Surrogate-model predictions

polar orthorhombic HfO2, nearest-neighbour pair of one Ca atom in place of a host Hf atom and the C_O substitutional defect
functional: surrogate HSE06
remark: shallow levels aren't counted
-2/-3 charge-state transition energy above the VBM: 3.75 eV